These calculated values have been blurred a little, so none is exact

* 4H-SiC, Ge_Si-C_i pair: approximate HSE06 binding energy (attraction positive) for Ge_Si(0) + C_i(-2) → Ge_Si–C_i(-2) -0.47 eV